crystal  symmetry  functional  formation energy per atom [eV/atom]
cubic Ga1 Nb5 Se10  Pm-3  ML-r²SCAN+rVV10  -0.9